Estimated by a model fitted to DFT

ML-predicted r²SCAN+rVV10 gives Pm-3m LaZn(110) on P2/c LuTaO4(010) (remark: this method failed a lab check: work of separation) an ideal work of separation of 1.08 J/m^2.
ML-predicted r²SCAN+rVV10 gives cubic Ag(100) on a cubic Pd(110) substrate an ideal work of separation of 2.74 J/m^2.
ML-predicted r²SCAN+rVV10 gives rhombohedral Pt2Te3(0001) on a hexagonal Ru(10-11) substrate an ideal work of separation of 2.16 J/m^2.
ML-predicted r²SCAN+rVV10 predicts that hexagonal Er(10-11) on a cubic Pt(100) substrate has an ideal work of separation of 5.58 J/m^2.
ML-predicted r²SCAN+rVV10 predicts that cubic RbCl(100) on a trigonal SrMg2Sb2(10-11) substrate has an ideal work of separation of 0.42 J/m^2.
ML-predicted r²SCAN+rVV10 predicts that tetragonal Nb3B2(110) on a cubic Sr3BiN(110) substrate (remark: this method failed a lab check: work of separation) has an ideal work of separation of 1.37 J/m^2.
ML-predicted r²SCAN+rVV10 gives the Mg(0001)–Re-terminated ReB2(0001) interface (remark: this method has passed no lab check, and failed one on pairs that react) an ideal work of separation of 2.8 J/m^2.
ML-predicted r²SCAN+rVV10 predicts that trigonal Ta2N(0001) on a hexagonal Be(10-11) substrate has an ideal work of separation of 4.7 J/m^2.
ML-predicted r²SCAN+rVV10 gives the La(001)–MoSi2(101) interface (remark: this method has passed no lab check, and failed one on pairs that react) an ideal work of separation of 2.99 J/m^2.
ML-predicted r²SCAN+rVV10 predicts that P-6m2 MoC(10-11) on P-3m1 PtSe2(0001) has an ideal work of separation of 1.45 J/m^2.
ML-predicted r²SCAN+rVV10 predicts that monoclinic Pt5Se4(001) on a tetragonal TaTe4(110) substrate has an ideal work of separation of 0.56 J/m^2.
ML-predicted r²SCAN+rVV10 gives hexagonal Dy(10-11) on a hexagonal Ti5Si3(0001) substrate an ideal work of separation of 2.81 J/m^2.
ML-predicted r²SCAN+rVV10 gives monoclinic NbAs2(001) on a monoclinic InNbO4(010) substrate (remark: this method failed a lab check: work of separation) an ideal work of separation of 2 J/m^2.
ML-predicted r²SCAN+rVV10 gives cubic MgCu2(110) on a monoclinic BaBiO3(10-1) substrate (remark: this method failed a lab check: work of separation) an ideal work of separation of 2.64 J/m^2.
ML-predicted r²SCAN+rVV10 predicts that cubic CoSi2(111) on a hexagonal Re(10-11) substrate has an ideal work of separation of 4.7 J/m^2.
ML-predicted r²SCAN+rVV10 gives the Sc(0001)–MoC(10−10) interface (remark: this method has passed no lab check, and failed one on pairs that react) an ideal work of separation of 5.33 J/m^2.
ML-predicted r²SCAN+rVV10 predicts that orthorhombic NaAlF4(010) on a rhombohedral B(11-20) substrate has an ideal work of separation of 0.59 J/m^2.
ML-predicted r²SCAN+rVV10 gives tetragonal Ni3P(100) on a monoclinic NdSe2(100) substrate (remark: this method failed a lab check: work of separation) an ideal work of separation of 1.87 J/m^2.
ML-predicted r²SCAN+rVV10 gives orthorhombic HfSi2(010) on a cubic Cr(100) substrate an ideal work of separation of 3.99 J/m^2.
ML-predicted r²SCAN+rVV10 predicts that Sc(0001) on MgCO3(10−14) (calcite structure) (remark: this method failed a lab check: a work of adhesion's change between two substrates) has an ideal work of separation of 0.98 J/m^2.
ML-predicted r²SCAN+rVV10 gives the Ba(110)–B-terminated MgB2(10−14) interface (remark: this method has passed no lab check, and failed one on pairs that react) an ideal work of separation of 1.59 J/m^2.
ML-predicted r²SCAN+rVV10 predicts that tetragonal Hf3Ge2(100) on an orthorhombic BaPd(010) substrate has an ideal work of separation of 1.67 J/m^2.
ML-predicted r²SCAN+rVV10 predicts that orthorhombic Pd7Se4(010) on a cubic NdZn(100) substrate has an ideal work of separation of 3.26 J/m^2.
ML-predicted r²SCAN+rVV10 predicts that P63/mmc Ta2AlC(0001) on I4/mmm Sr2ZnN2(110) (remark: this method failed a lab check: work of separation) has an ideal work of separation of 3.72 J/m^2.
ML-predicted r²SCAN+rVV10 predicts that orthorhombic HfSi2(010) on an orthorhombic FeB(210) substrate has an ideal work of separation of 3.66 J/m^2.
ML-predicted r²SCAN+rVV10 predicts that P4/nmm InBi(001) on R-3c LaCuO3(01-12) has an ideal work of separation of 1.74 J/m^2.
ML-predicted r²SCAN+rVV10 gives cubic TiRe(100) on a monoclinic ScNbO4(11-1) substrate (remark: this method failed a lab check: work of separation) an ideal work of separation of 2.31 J/m^2.
ML-predicted r²SCAN+rVV10 gives rhombohedral BaTiF6(10-10) on a tetragonal Zr3GeO8(001) substrate an ideal work of separation of 0.86 J/m^2.
ML-predicted r²SCAN+rVV10 gives rhombohedral Ni3S2(10-11) on a tetragonal SnO(001) substrate (remark: this method failed a lab check: work of separation) an ideal work of separation of 0.58 J/m^2.
ML-predicted r²SCAN+rVV10 predicts that hexagonal CoSn(10-10) on a cubic Ge(100) substrate (remark: this method failed a lab check: work of separation) has an ideal work of separation of 2.91 J/m^2.
ML-predicted r²SCAN+rVV10 gives cubic ScSe(100) on an orthorhombic KNbO3(100) substrate (remark: this method failed a lab check: work of separation) an ideal work of separation of 0.69 J/m^2.
ML-predicted r²SCAN+rVV10 predicts that triclinic Bi4O7(010) on a cubic Li2S(111) substrate has an ideal work of separation of 0.9 J/m^2.